Estimates for ideal, clean interfaces

We ran estimated r2SCAN+rVV10 on the PtCoO$_{2}$(01-12)/FeSe$_{2}$(101) interface (remark: this method failed a lab check: work of separation) and found that its work of separation is 1.29 J/m².
When Al$_{3}$Sc(111) on a Sr$_{2}$TiO$_{4}$(001) substrate is calculated with estimated r2SCAN+rVV10 (remark: this method failed a lab check: a work of adhesion's change between two substrates), the work of separation is 0.99 J/m².
When the HfSe$_{2}$(0001)/LaN(100) interface is calculated with estimated r2SCAN+rVV10, the work of separation is 0.74 J/m².
When the NiSi$_{2}$(110)/NaMgF$_{3}$(010) interface is calculated with estimated r2SCAN+rVV10 (remark: this method failed a lab check: work of separation), the work of separation is 0.33 J/m².
When the NdCd(100)/Li(100) interface is calculated with estimated r2SCAN+rVV10, the work of separation is 1.41 J/m².
We ran estimated r2SCAN+rVV10 on the Ba$_{3}$MgNb$_{2}$O$_{9}$(01-11)/CaS(100) interface and found that its work of separation is 1.61 J/m².
When P63/mmc AuSn(10-11) on P63/mmc Sr(10-10) is calculated with estimated r2SCAN+rVV10, the work of separation is 2.11 J/m².
When the Co$_{2}$Si(100)/Gd$_{2}$Ti$_{2}$O$_{7}$(100) interface is calculated with estimated r2SCAN+rVV10 (remark: this method failed a lab check: work of separation), the work of separation is 1.5 J/m².
When Fm-3m Pb(111) on Pmn21 Cu2MgSiSe4(110) is calculated with estimated r2SCAN+rVV10 (remark: this method failed a lab check: work of separation), the work of separation is 0.39 J/m².
When the LaPb$_{3}$(110)/InSe(0001) [P-6m2] interface is calculated with estimated r2SCAN+rVV10 (remark: this method failed a lab check: work of separation), the work of separation is 0.53 J/m².
We ran estimated r2SCAN+rVV10 on the Cu$_{3}$Ge(100)/Pt$_{2}$B(10-10) interface and found that its work of separation is 2.58 J/m².
When the RbF(100)/CaF$_{2}$(111) interface is calculated with estimated r2SCAN+rVV10, the work of separation is 0.26 J/m².